Properties predicted by machine learning for known or invented materials.

ML-r²SCAN+rVV10 run on 1L antimonene in contact with Mo(100) finished: unrelaxed work of separation = 4.33 J/m²
ML-r²SCAN run on CdBO₂(01-12) in R-3m finished: work function = 4.45 eV